Estimated by a model fitted to DFT

Calculations on the -1 state of Br(O) diffusing via V(O) in zircon, ZrSiO4 with ML-predicted HSE06 yield a rate-limiting migration barrier of 4.33 eV. With ML-estimated HSE06, we obtain for a complex of carbon substituting for oxygen and an I_O substitution in α-quartz SiO2 (remark: shallow levels aren't counted) a E(0/-1) − E_VBM of 4.68 eV. Calculations on one S atom in place of a host P atom directly beside substitutional Ga on the P site in zinc-blende InP with ML-estimated HSE06 yield a pair binding energy for a Fermi level at the conduction band's bottom of 0.55 eV. With ML-predicted HSE06, we obtain for Ge occupying one Al site adjacent to substitutional Re on the Al site in α-Al2O3 (remark: shallow levels aren't counted) a E_C − ε(+4/+3) of 7.45 eV. With ML-predicted HSE06, we obtain for the nearest-neighbour configuration of Te occupying one N site and a single C atom replacing N in wurtzite AlN a binding energy (positive if they attract) (C_N(-1) + Te_N(+1) → C_N–Te_N(0)) of 0.79 eV. Calculations on the +1 state of Co_Si + V_Si complex in 4H-SiC with surrogate r2SCAN yield a migration barrier of 5.03 eV. Calculations on the Be_Si-Zn_Si complex in silicon with estimated HSE06 yield a binding energy (positive if they attract) (Be_Si(-2) + Zn_Si(0) → Be_Si–Zn_Si(-2)) of 0.72 eV. Calculations on the nearest-neighbour pair of one Ag atom in place of a host Ga atom and the Cl-on-N substitution in hexagonal GaN with ML-HSE06 yield a complex binding energy for total charge +2 of 0.82 eV. Calculations on a complex of W replacing a Hf atom and an O_i interstitial in polar orthorhombic HfO2 with ML-estimated HSE06 (remark: shallow levels aren't counted) yield a ε(-3/-5) above the valence band maximum of 5.3 eV. Calculations on Ge in interstitial configuration, q = 0 in bixbyite Sc2O3 with ML-estimated r2SCAN yield a migration barrier of 1 eV. Calculations on Mg on Si's site next to W on Si's site in orthorhombic Si2N2O with ML-HSE06 (remark: shallow levels aren't counted) yield a +2/+1 thermodynamic level (from VBM) of 0.21 eV. Calculations on the first-neighbour pair formed by one S atom in place of a host O atom and Ta occupying one Zr site in monoclinic ZrO2 (P21/c) with surrogate HSE06 (remark: shallow levels aren't counted) yield a location of ε(+1/0) above the valence band edge of 4.38 eV. With surrogate HSE06, we obtain for the first-neighbour pair formed by a single H interstitial and one Ca atom in place of a host Mo atom in bulk 2H-MoS2 a binding energy (positive if they attract) (Ca_Mo(-1) + H_i(+1) → Ca_Mo–H_i(0)) of 1.14 eV. Calculations on one K atom in place of a host Ga atom directly beside C on the O sublattice in monoclinic Ga2O3 with surrogate HSE06 (remark: shallow levels aren't counted) yield an energy of the 0/-1 transition above the valence band top of 3.46 eV. With estimated HSE06, we obtain for Ba interstitial with charge +2 in Y2O3 (Ia-3) (bixbyite) a rate-limiting migration barrier of 1.82 eV. Calculations on Al at a site normally held by Ga adjacent to the H_i defect in In0.5Ga0.5As, with In and Ga in alternate (001) planes (the real alloy is mostly random) with ML-estimated HSE06 yield a charge-neutral pair binding energy of 0.06 eV.